Machine-learning estimates, not calculations

Within ML-estimated r2SCAN, vacancy-mediated Cd_C (V_C partner) in charge state +2 in SiC [F-43m] (3C) is found to have a migration energy of 5.59 eV.
Mo migration by the interstitial mechanism in GeO2 [P3121] (α-quartz, charge +3) was studied in surrogate HSE06, where its activation energy for migration equals 0.94 eV.
B interstitial in charge state -1 in CdTe (zinc-blende) was studied in ML-estimated r2SCAN, where its migration barrier equals 0.74 eV.
Co interstitial carrying total charge +3 in rhombohedral LaAlO3 was studied in ML-r2SCAN, where its migration barrier equals 2.66 eV.
The Co_Au–V_Au complex in fcc Au was studied in estimated r2SCAN, where its long-range migration barrier equals 0.74 eV.
Within surrogate r2SCAN, Nb_int with charge +2 in wurtzite BeO is found to have a migration barrier of 1.73 eV.
Within ML-r2SCAN, selenium migration by the interstitial mechanism in La2O3 [P-3m1] (hexagonal, charge +2) is found to have a migration barrier of 1.33 eV.
Within ML-estimated r2SCAN, Ga on interstitial sites with charge +1 in SrTiO3 [I4/mcm] (tetragonal) is found to have a rate-limiting migration barrier of 0.93 eV.